compound & method & remark & density (d) [g/cm^3] \\
\hline
glassy indium gallium tin zinc oxide (Ga/(In+Ga+Sn+Zn) = 0.19, Sn/(In+Ga+Sn+Zn) = 0.12, Zn/(In+Ga+Sn+Zn) = 0.05) & ML-r²SCAN+rVV10 & a learned potential made the glass & 6.55 \\
glassy tantalum hafnium oxide (Hf/(Ta+Hf) = 0.42) & ML-r²SCAN+rVV10 & a learned potential made the glass & 8.35 \\
glassy BaSiON (25.3 at.% Ba, 19.9 at.% Si, 34.6 at.% O and 20.3 at.% N) & ML-r²SCAN+rVV10 & a learned potential made the glass & 4.65 \\
amorphous Fe68Hf19Cr13 & ML-r2SCAN & a learned potential made the glass & 9.46 \\
glassy tellurium lanthanum yttrium oxide (La/(Te+La+Y) = 0.35, Y/(Te+La+Y) = 0.08) & ML-r²SCAN+rVV10 & a learned potential made the glass & 5.62 \\
amorphous Hf43Al42Sc15 oxide & ML-r²SCAN+rVV10 & a learned potential made the glass & 6.46 \\
glassy AlSiScON (27.9 at.% Al, 10 at.% Si, 5.7 at.% Sc, 28.2 at.% O and 28.2 at.% N) & ML-r²SCAN+rVV10 & a learned potential made the glass & 3.16 \\
amorphous In71As19Si10 oxide & ML-r²SCAN+rVV10 & a learned potential made the glass & 5.99 \\